Estimates, from a fitted model

For each compound: ML-estimated volume per atom [Å³/atom]; ML-estimated thermal conductivity [W/(m K)]; ML-estimated bulk modulus [GPa]
Mg3Ta2Ga18 is 17.85 15 77
MnC16N6O4F14 is 13.81 2.1 10.2
Ho2O13Se2Te is 14.60 1.9 60
TeAlI is 36.3 1.8 14.5
P-3m1 Ca(NaO)2 is 13.92 9 72
Li2SiPd is 13.13 52 80
Ca2YbReO6 is 12.52 2.8 152
Hg4Sr is 25.6 18 37.9
GdCr4Ru3O12 is 10.15 5.5 214
CaMg2(AsO4)2 is 12.46 2.2 80
Ba3GaSe4Br is 30.9 0.71 34.4
Ce2P3Ag is 22.4 1.9 82
LiLaO2 is 13.39 2.9 101
P21/c Na2PdF6 is 12.94 2.0 32.4
Er7C2Cl12N is 23.3 1.3 43.1
CsSm2Ag3Se5 is 26.8 0.51 42.7
GdTi2VO8 is 12.34 2.8 137
Pbcn Mg0.95Zn0.05Nb2O6 is 11.25 3.0 153
SrFeCl5 is 25.9 1.3 23.0
Cs4SrI6 is 50.5 0.56 11.2
Tm6RuAs2 is 23.7 2.6 78
Ba7As3 is 38.9 1.4 26.6
RbPrZnTe3 is 35.5 0.8 20.6
AgAsH8C2Cl2F6 is 12.18 0.75 12.6